Learned estimates of DFT results for possibly hypothetical materials

an ML model of an optimally tuned hybrid with spin-orbit coupling run on CaDyO₄ in Cm (remark: 4f levels left out) finished: estimated band gap = 3.9 eV
ML-r2SCAN run on crystalline WN on amorphous HfSiO4 (remark: a learned potential made the glass) finished: unrelaxed work of separation = 1.4 J/m²
ML-r2SCAN+rVV10 with HSE06 band edges run on CaCd₂P₂ (101̄1)/rhombohedral GeTe (112̄0) interface finished: valence offset (film less substrate) = -0.1 eV
ML-r2SCAN+U+rVV10 run on Cl₂₄K₃Mn₃Na₈RhTl in P1 finished: electron effective mass = 10 electron masses
ML-r2SCAN run on BaRhSn3 in I4mm finished: estimated band gap = 0.0 eV
ML-r2SCAN run on Sc16AlCo4Ag in I-4m2 finished: estimated band gap = 0.0 eV
an ML model of a learned potential run on tantalum silicon oxide glass (Si/(Ta+Si) = 0.48) finished: density = 4.6 g/cm³
ML-r2SCAN+rVV10 run on amorphous Hf63Cu37 oxide (remark: a learned potential made the glass) finished: Young's modulus = 127 GPa
ML-r2SCAN+rVV10 run on Tl (0001) coating on BeO (112̄0) (wurtzite type) (remark: this method failed a lab check) finished: work of separation = 0.3 J/m²
an ML model of the study of a defect (r2SCAN, against HSE06's band edges) run on ferroelectric orthorhombic O₂Zr, La_Zr (remark: further charges may be stable) finished: defect's formation energy in mid-gap, under the growth that favours it = 0.8 eV
ML-r2SCAN run on beta-W, Al at infinite dilution finished: heat of solution from its element = 0.0 eV
ML-r2SCAN+rVV10 run on film of NbP (101) on NbSe₃ (001) (remark: this method failed a lab check) finished: work of separation = 1.5 J/m²
ML-r2SCAN run on Li3SbO4 in P2/c finished: electron effective mass = 0.6 electron masses
ML-HSE06 run on PdS₃Si in Fmm2 finished: estimated band gap = 2.3 eV
ML-r2SCAN+rVV10 run on S-Ge-Sb glass (27 at.% Ge and 15 at.% Sb, balance S) (remark: a learned potential made the glass) finished: density = 3.5 g/cm³
ML-HSE06 run on Te-Se-As glass (30 at.% Se and 24 at.% As, balance Te) (remark: a learned potential made the glass) finished: estimated gap without tail states = 1.5 eV
ML-r2SCAN with HSE06 band edges run on ZnAs2 in C2221, Cr on Zn's site (remark: further charges may be stable) finished: transition level above valence band (+1/0) = 0.3 eV
ML-r2SCAN run on Mo₂N₂NbTi in P4mm finished: plasma frequency = 4.9 eV
ML-r2SCAN run on Si–Ta–Y–O glass (28.95 at.% Si, 3.29 at.% Ta, 0.66 at.% Y and 67.11 at.% O) (remark: a learned potential made the glass) finished: formation energy = -2.9 eV/atom
ML-r2SCAN with HSE06 band edges run on AlLi₇Nb₂O₁₀ in P1̄, Oᵢ, growth conditions giving the lowest defect formation energy (remark: further charges may be stable) finished: formation energy with Fermi level in mid gap = 2.3 eV
ML-r2SCAN run on Eu₂P₅Rh₆ in I4/mmm finished: plasma energy in r2SCAN = 2.7 eV
ML-r2SCAN run on a-SiO₂/beryllium oxide/a-HfO₂ heterostructure with an interlayer cation sheet density of 10.9×10¹⁴ cm⁻² (remark: a learned potential made the glass; this method failed a lab check; the HfO2 is largely crystalline) finished: threshold shift = 0.05 V
ML-r2SCAN run on AgO₈S₂Sc in C2/m, at a temperature of 300 K finished: isotopically pure lattice thermal conductivity = 1.0 W/(m K)
ML-r2SCAN run on B₂Ca₃O₆ in Pnma finished: static dielectric constant = 9
ML-r2SCAN run on Ba4Zr5Te2N2O27 in Pbca finished: static dielectric constant = 15
ML-HSE06 run on Rb4Lu4Cd3HgTe12 in Cmcm, (010) surface, from the bulk band edges finished: ionization energy = 3.0 eV
ML-r2SCAN+rVV10 with HSE06 band edges run on fcc Co (110)/Ba₃In₂O₆ (001) (remark: this method failed a lab check) finished: electron barrier = -0.3 eV
ML-r2SCAN+rVV10 run on BiMn₃Nb₂ in P3̄m1, (112̄0) slab finished: work function = 4.2 eV
ML-r2SCAN run on amorphous HfSiO₄/crystalline PdRu interface, with 2 O/nm² at the interface (remark: a learned potential made the glass; this method failed a lab check) finished: effective work function = 5.4 eV
ML-r2SCAN+rVV10 with HSE06 band edges run on ZnAlSbS in P31m, Sb vacancy, in the growth that favours it most (remark: further charges may be stable) finished: formation energy with Fermi level in mid gap = 2.1 eV
ML-r2SCAN with HSE06 band edges run on ZrGa₂/ZnO (101̄0) metal-semiconductor junction (remark: this method failed a lab check) finished: electron barrier = -0.4 eV
ML-r2SCAN run on Ge₃O₆W in C2/c finished: hole mass = 3 m_e